1. CaIn10IrO18 (space group P-3m1): ML-r²SCAN Debye temperature 406 K
2. MoIr9Al2 (space group P4/mmm): ML-r²SCAN Debye temperature 425 K